{"compound": "triclinic In7Ag8SbTe8Se8", "space_group": "P1", "method": "ML-HSEsol", "estimated band-gap energy [eV]": 0.92}
{"compound": "monoclinic Ti3Mn5Ca7SrO24", "space_group": "Cm", "method": "ML-hybrid DFT (HSE06)", "estimated band-gap energy [eV]": 2.20}
{"compound": "orthorhombic HgReAl2Te5Se", "space_group": "Pmn21", "method": "ML-hybrid DFT (HSE06)", "estimated band-gap energy [eV]": 1.04}
{"compound": "cubic In12Mg5Na18Br16Cl24", "space_group": "Fm-3m", "method": "ML-hybrid DFT (HSE06)", "estimated band-gap energy [eV]": 3.45}
{"compound": "rhombohedral IrCsBr6", "space_group": "R-3m", "method": "ML-hybrid DFT (HSE06)", "estimated band-gap energy [eV]": 0.20}
{"compound": "monoclinic Eu2Ge2Te2O13", "space_group": "C2/m", "method": "ML-hybrid DFT (HSE06)", "estimated band-gap energy [eV]": 3.24}
{"compound": "rhombohedral InPd6Ba2As", "space_group": "R-3m", "method": "ML-hybrid DFT (HSE06)", "estimated band-gap energy [eV]": 0.00}
{"compound": "monoclinic Nb2Am5N12", "space_group": "C2/m", "method": "ML-hybrid DFT (HSE06)", "estimated band-gap energy [eV]": 0.00}
{"compound": "rhombohedral Cd5Te6", "space_group": "R-3m", "method": "ML-HSE06+D3", "estimated band-gap energy [eV]": 0.00}
{"compound": "trigonal NiLa8BaSi6O26", "space_group": "P3", "method": "ML-hybrid DFT (HSE06)", "estimated band-gap energy [eV]": 5.47}
{"compound": "triclinic Sr4Sc4Ga3Si4Sn", "space_group": "P1", "method": "ML-hybrid DFT (HSE06)", "estimated band-gap energy [eV]": 0.00}
{"compound": "Bi3SBr7", "space_group": "Cm", "method": "ML-hybrid DFT (HSE06)", "estimated band-gap energy [eV]": 2.89}
{"compound": "orthorhombic AlMnNaO4", "space_group": "Pmmn", "method": "ML-hybrid DFT (HSE06)", "estimated band-gap energy [eV]": 3.87}
{"compound": "Lu3Ta2NbSe3", "space_group": "P-1", "method": "ML-hybrid DFT (HSE06)", "estimated band-gap energy [eV]": 0.00}
{"compound": "monoclinic RhAlNa2O4", "space_group": "C2/m", "method": "ML-DD-RSH-CAM with spin-orbit coupling", "estimated band-gap energy [eV]": 5.39}
{"compound": "triclinic FeCu2PH7C2O9", "space_group": "P-1", "method": "ML-GW (G0W0@HSE06)", "estimated band-gap energy [eV]": 3.64}
{"compound": "FeGeF7", "space_group": "Pnna", "method": "ML-hybrid DFT (HSE06)", "estimated band-gap energy [eV]": 5.07}
{"compound": "rhombohedral WTi3Mg2N6", "space_group": "R3m", "method": "ML-hybrid DFT (HSE06)", "estimated band-gap energy [eV]": 0.00}
{"compound": "Ba4Ca8V6O27", "space_group": "P21", "method": "ML-hybrid DFT (HSE06)", "estimated band-gap energy [eV]": 4.70}
{"compound": "Li3CeBi2", "space_group": "P-3m1", "method": "ML-hybrid DFT (HSE06)", "estimated band-gap energy [eV]": 0.44}
{"compound": "rhombohedral GaCdIO6", "space_group": "R3", "method": "ML-hybrid DFT (HSE06)", "estimated band-gap energy [eV]": 2.93}
{"compound": "Cs2KCdOF5", "space_group": "I4mm", "method": "ML-hybrid DFT (HSE06)", "estimated band-gap energy [eV]": 3.66}
{"compound": "triclinic TaAg2RbSe3S", "space_group": "P1", "method": "ML-DD-r2SCANH with spin-orbit coupling", "estimated band-gap energy [eV]": 2.76}
{"compound": "orthorhombic RuTaTe4", "space_group": "Pmn21", "method": "ML-hybrid DFT (HSE06)", "estimated band-gap energy [eV]": 0.00}
{"compound": "monoclinic GaSbS4", "space_group": "Cm", "method": "ML-hybrid DFT (HSE06)", "estimated band-gap energy [eV]": 1.27}
{"compound": "PrSB4", "space_group": "Pbam", "method": "ML-GW (G0W0@r2SCAN)", "remark": "4f levels left out", "estimated band-gap energy [eV]": 0.71}
{"compound": "Pr7Nb8VO32", "space_group": "C2", "method": "ML-hybrid DFT (HSE06)", "remark": "4f levels left out", "estimated band-gap energy [eV]": 3.24}
{"compound": "monoclinic InTeI", "space_group": "C2/m", "method": "ML-hybrid DFT (HSE06)", "estimated band-gap energy [eV]": 1.89}
{"compound": "monoclinic VSn2O5", "space_group": "P21/c", "method": "ML-hybrid DFT (HSE06)", "estimated band-gap energy [eV]": 1.20}
{"compound": "cubic Ti2Ta8Zr4YN15", "space_group": "Fm-3", "method": "ML-hybrid DFT (HSE06)", "estimated band-gap energy [eV]": 0.00}
{"compound": "monoclinic V3Te4Se2", "space_group": "C2/m", "method": "ML-hybrid DFT (HSE06)", "estimated band-gap energy [eV]": 0.00}
{"compound": "rhombohedral PtPdSn2La2Sr2O12", "space_group": "R-3m", "method": "ML-hybrid DFT (HSE06)", "estimated band-gap energy [eV]": 2.41}